According to ML-r2SCAN and r2SCAN+rVV10, CaGa2Se4 (calcium selenogallate) (R-3m) has a static dielectric constant of 10.1.
At the ML-HSE06+D3 level, RbSbTe2 (R-3m) shows a static dielectric constant of 51.5.
At the ML-r2SCAN level, Fr3La(AsO4)2 (P-3m1) shows a static dielectric constant of 12.5.
According to ML-r2SCAN and r2SCAN+rVV10, TmRhO3 (Pnma) has a static dielectric constant of 16.7.